According to ML-HSE06, zirconium substituting for oxygen (Zr_O) in Al₂O₄ (space group P-1) (remark: further charges may be stable) has a (1+/0) charge transition level above the VBM of 2.83 eV.
According to ML-r2SCAN with HSE06 band edges, F on O's site in Sr2ZnPdO5 (space group Cmc21) (remark: further charges may be stable) has a (1+/0) charge transition level above the VBM of 1.26 eV.
At the ML-r2SCAN with HSE06 band edges level, niobium substituting for zirconium (Nb_Zr) in ordered Zr₀.₅Ti₀.₅FeIrAl (space group P-4m2) (remark: further charges may be stable) shows a (1+/0) charge transition level above the VBM of 1.08 eV.
At the ML-r2SCAN with HSE06 band edges level, As on S's site in Mg5CdS6 (space group C2/m) (remark: further charges may be stable) shows a (1+/0) charge transition level above the VBM of 0.84 eV.
At the ML-r2SCAN with HSE06 band edges level, dysprosium substituting for zinc (Dy_Zn) in ordered Cd₀.₅Zn₀.₅S (space group Pmc2₁) (remark: further charges may be stable; 4f levels left out) shows a (1+/0) charge transition level above the VBM of 2.59 eV.
According to ML-HSE06, an oxygen interstitial (Oᵢ) in boron monoxide (BO) (space group P2₁/c) (remark: further charges may be stable) has a (1+/0) charge transition level above the VBM of 0.35 eV.
According to ML-r2SCAN+rVV10 with HSE06 band edges, nickel substituting for lithium (Ni_Li) in As₂InK₂Li (space group Cmce) (remark: further charges may be stable) has a (1+/0) charge transition level above the VBM of 0.70 eV.
According to ML-r2SCAN+rVV10 with HSE06 band edges, a hydrogen interstitial (Hᵢ) in pentafluorophenylsilver (AgC₆F₅) (space group Cmcm) (remark: further charges may be stable) has a (1+/0) charge transition level above the VBM of 0.12 eV.
At the ML-DD-RSH-CAM level, fluorine substituting for selenium (F_Se) in molybdenum sulfide selenide (MoSeS) (space group R3m) (remark: further charges may be stable) shows a (1+/0) charge transition level above the VBM of 0.56 eV.
According to ML-r2SCAN with HSE06 band edges, Si on Al's site in Al2Se3 (space group C2/m) (remark: further charges may be stable) has a (1+/0) charge transition level above the VBM of 1.43 eV.
At the ML-HSE06 level, an iron-on-lithium antisite (Fe_Li) in CoFe₃K₈Li₄Pt₂S₁₂ (space group C2/m) (remark: further charges may be stable) shows a (1+/0) charge transition level above the VBM of 1.29 eV.
According to ML-HSE06, a hydrogen interstitial (Hᵢ) in zinc pyrovanadate (Zn₂V₂O₇) (space group P-1) (remark: further charges may be stable) has a (1+/0) charge transition level above the VBM of 2.32 eV.
At the ML-HSE06 level, an arsenic interstitial (Asᵢ) in As₃Ga₅Se₃ (space group Cm) (remark: further charges may be stable) shows a (1+/0) charge transition level above the VBM of 0.68 eV.
According to ML-HSE06, interstitial H in ZnGa3ON3 (space group P1) (remark: further charges may be stable) has a (1+/0) charge transition level above the VBM of 2.61 eV.
According to ML-r2SCAN+rVV10 with HSE06 band edges, phosphorus substituting for silicon (P_Si) in Ag₂CdSiTe₄ (space group I-42m) (remark: further charges may be stable) has a (1+/0) charge transition level above the VBM of 0.59 eV.
According to ML-DD-RSH-CAM, a hydrogen interstitial (Hᵢ) in N₂WZn (space group P6₃/mmc) (remark: further charges may be stable) has a (1+/0) charge transition level above the VBM of 0.94 eV.
At the ML-HSE06 level, chlorine substituting for oxygen (Cl_O) in ordoñezite (zinc antimonate) (remark: further charges may be stable) shows a (1+/0) charge transition level above the VBM of 2.78 eV.
At the ML-HSE06 level, a scandium-on-vanadium antisite (Sc_V) in scandium vanadate (ScVO₄) (space group I4₁/a) (remark: further charges may be stable) shows a (1+/0) charge transition level above the VBM of 1.00 eV.
At the ML-r2SCAN with HSE06 band edges level, an oxygen interstitial (Oᵢ) in aluminium oxyfluoride (AlOF) (space group P2₁/c) (remark: further charges may be stable) shows a (1+/0) charge transition level above the VBM of 1.16 eV.
According to ML-HSE06, selenium substituting for bromine (Se_Br) in BrLaO₂Sr (space group Cmcm) (remark: further charges may be stable) has a (1+/0) charge transition level above the VBM of 0.69 eV.
According to ML-r2SCAN with HSE06 band edges, a hydrogen vacancy defect (Vac_H) in H₄MgNa₂ (space group I4/mmm) (remark: further charges may be stable) has a (1+/0) charge transition level above the VBM of 2.97 eV.
At the ML-r2SCAN+rVV10 with HSE06 band edges level, As on Se's site in ZrSe2 (space group P-3m1) (remark: further charges may be stable) shows a (1+/0) charge transition level above the VBM of 0.01 eV.
At the ML-HSE06 level, interstitial Ba in BaBiMgF7 (space group P21/c) (remark: further charges may be stable) shows a (1+/0) charge transition level above the VBM of 4.94 eV.
According to ML-PBE0, Mg on La's site in LaAlO3 (space group R-3c) (remark: further charges may be stable) has a (1+/0) charge transition level above the VBM of 0.49 eV.